Estimated by a model fitted to DFT

According to ML-predicted r2SCAN+rVV10, YGe3(010) (Cmcm)/Ta3Al2C(110) (P4132) has a work per unit area to separate the interface into two free surfaces of 3 J m⁻². At the ML-predicted r2SCAN+rVV10 level, Y2C(10-14) (R-3m)/SiO2(10-10) (P3221) (remark: this method failed a lab check: work of separation) shows a work per unit area to separate the interface into two free surfaces of 3 J m⁻². At the ML-predicted r2SCAN+rVV10 level, Cu2CdSiTe4(001) (I-42m)/AlO2H(100) (Pnma) shows a work per unit area to separate the interface into two free surfaces of 0.4 J m⁻². At the ML-predicted r2SCAN+rVV10 level, Ir2P(110) (Fm-3m)/Pd3Sn(100) (Pm-3m) shows a work per unit area to separate the interface into two free surfaces of 3.6 J m⁻². At the ML-predicted r2SCAN+rVV10 level, Ti5Se4(110) (I4/m)/Cu3Sn(021) (Pmmn) shows a work per unit area to separate the interface into two free surfaces of 1.2 J m⁻². At the ML-predicted r2SCAN+rVV10 level, Ti2GaC(0001) (P63/mmc)/SrTl(111) (Pm-3m) shows a work per unit area to separate the interface into two free surfaces of 2.4 J m⁻². According to ML-predicted r2SCAN+rVV10, ReB2(10−10) with a CuAu(101) overlayer (remark: this method has passed no lab check, and failed one on pairs that react) has a reversible work per unit area to separate the interface into two free surfaces of 3.3 J m⁻². At the ML-predicted r2SCAN+rVV10 level, Nb5B6(010) (Cmmm)/LaVO4(010) (P21/c) (remark: this method failed a lab check: work of separation) shows a work per unit area to separate the interface into two free surfaces of 2.2 J m⁻².